# Estimates from a network trained on simulations for known or invented materials (not calculations)

P63mc CdS(0001)B on C2/m Ga4GeO8(20-1), fit 2 was studied in ML-r²SCAN+rVV10 (remark: this method failed a lab check), where its ideal work of separation equals 0.63 J/m².
Within ML-DFT (r2SCAN), Y9Mg23Ag2Au6 (P3m1) is found to have a formation energy from the elements of -0.37 eV atom⁻¹.
Rb3Li2TlCd9O12 (C2/c) was studied in ML-DFT (r2SCAN), where its conduction-band effective mass equals 0.56 m0.
non-crystalline Si–As–Sb–Te (11 at.% Si, 31 at.% As, 27 at.% Sb and 31 at.% Te) was studied in ML-r²SCAN+D3 (remark: a learned potential made the glass), where its predicted electronic band gap ignoring tail states equals 1.08 eV.
Within ML-DFT (r2SCAN), a Lu5Si3/Si (110) Schottky junction, with interfacial W is found to have an interface energy per unit area of 0.81 J/m².
TlLa6Hf10Se6Te20 (C2/m) was studied in ML-DFT (r2SCAN), where its modulus of rigidity (G) equals 13.8 GPa.
PdCuAuIn (Pmmm) was studied in ML-DFT (r2SCAN), where its bulk modulus B_0 equals 145 GPa.
AuCu3 on InAs(001) was studied in ML-DFT (r2SCAN), where its interface energy per unit area equals 0.84 J/m².
Ba9GaBi2Sb9 (Pnma) was studied in ML-hybrid DFT (HSE06), where its ε_inf equals 10.5.
Within ML-DFT (r2SCAN), the Cs3Ag2(010) surface (C2/m) is found to have a workfunction of 1.91 eV.
Within ML-r²SCAN with HSE06's shift, non-crystalline titanium yttrium aluminum zirconium oxide (Y/(Ti+Y+Al+Zr) = 0.39, Al/(Ti+Y+Al+Zr) = 0.09, Zr/(Ti+Y+Al+Zr) = 0.05) (remark: a learned potential made the glass; this method failed a lab check) is found to have a predicted Tauc optical gap of 4.38 eV.
a tetragonal TaRu (101)/orthorhombic RuGa2 (111) stack was studied in ML-r²SCAN+rVV10 (remark: this method failed a lab check), where its ideal work of separation equals 3.73 J/m².
Within ML-r²SCAN+D3, non-crystalline Ge–Si–Te–Se (18 at.% Ge, 22 at.% Si, 25 at.% Te and 35 at.% Se) (remark: a learned potential made the glass) is found to have a ΔE_form of -0.14 eV atom⁻¹.
the Co3In2(001) surface (C2/m) was studied in ML-DFT-PBEsol, where its workfunction equals 4.35 eV.
Within ML-DFT (r2SCAN), SrGaAlS4 (P4/nbm) is found to have a conduction-band effective mass of 0.40 m0.
PdN2F3 (C2/m) was studied in ML-r²SCAN+rVV10, where its bulk modulus B_0 equals 22.6 GPa.
non-crystalline As–Sb–Se–S (9 at.% As, 5 at.% Sb, 66 at.% Se and 20 at.% S) was studied in an ML model of a learned potential, where its mass density (ρ) equals 3.86 g/cm³.
Br_Li in Li3AlF6 (lithium hexafluoroaluminate) (P2_1/c) was studied in ML-hybrid DFT (HSE06) (remark: further charges may be stable), where its (0/-1) charge transition level above the VBM equals 6.95 eV.
Within ML-HSE06+D3, (NO2)8Pd(ClF6)7F6 (Cmmm) is found to have a predicted energy gap of 1.39 eV.
Within ML-r²SCAN+rVV10, a Pt (111) coating on Ti-terminated Mn5Si3-structured Ti5Si3 (0001) (remark: this method failed a lab check) is found to have an ideal work of separation of 5.20 J/m².
Sn2PoO6 (C2/c) was studied in ML-hybrid DFT (HSE06), where its static dielectric constant ε_0 equals 24.5.
Within ML-r²SCAN+rVV10, a tetragonal TaO2 (100)/tetragonal SnO2 (101) stack (remark: this method failed a lab check) is found to have an ideal work of separation of 3.53 J/m².
Within ML-DFT (r2SCAN), BaNi6Ge4 (P-6m2) is found to have a formation energy from the elements of -0.30 eV atom⁻¹.
the Pr2Co5B2(10-11) surface (P6_3/mmc) was studied in ML-RPBE, where its E_ad of H using RPBE equals -0.79 eV.